* SrHf3TiV7O24 (space group P1): ML-hybrid DFT (HSE06) energy of formation -2.89 eV per atom
* InAsO₄(101̄4) surface (space group R3, #146), from the bulk band edges: ML-DFT (r2SCAN) ionization potential 8.83 eV
* K₂PtC₆N₆ (space group P2₁, #4): ML-DFT (r2SCAN) shear modulus 4.03 GPa
* monoclinic InTaO₄ (010)/orthorhombic BaSi₂O₅ (100): ML-r2SCAN+rVV10 (remark: this method failed a lab check) work of separation 0.63 J/m²